Surrogate-model predictions

a NiSi2(110)/ZnO(11-20) stack was studied in ML-estimated r2SCAN+rVV10 (remark: this method failed a lab check: work of separation), where its work of separation equals 1.37 J/m².
Within ML-estimated r2SCAN+rVV10, the CuZn(110)–BaO-terminated BaSnO3(001) interface (remark: this method failed a lab check: a work of adhesion's change between two substrates) is found to have a work of separation of 0.83 J/m².
Within ML-estimated r2SCAN+rVV10, a NiSi(001)/BaPbO3(121) stack (remark: this method failed a lab check: work of separation) is found to have a work of separation of 3.21 J/m².
Within ML-estimated r2SCAN+rVV10, a Mo2GaC(0001)/SrP(10-10) stack (remark: this method failed a lab check: work of separation) is found to have a work of separation of 2.96 J/m².
Within ML-estimated r2SCAN+rVV10, the Pb(001)–O-terminated PdCoO2(0001) interface (remark: this method has passed no lab check, and failed one on pairs that react) is found to have a work of separation of 2.31 J/m².
Within ML-estimated r2SCAN+rVV10, a LaCu2(0001)/AlP(111)A stack (remark: this method failed a lab check: work of separation) is found to have a work of separation of 1.95 J/m².
the In(101)–NaTaO3(120) interface was studied in ML-estimated r2SCAN+rVV10 (remark: this method failed a lab check: a work of adhesion's change between two substrates), where its work of separation equals 0.45 J/m².
Within ML-estimated r2SCAN+rVV10, a CuS(0001)/SnO2(100) stack (remark: this method failed a lab check: work of separation) is found to have a work of separation of 0.95 J/m².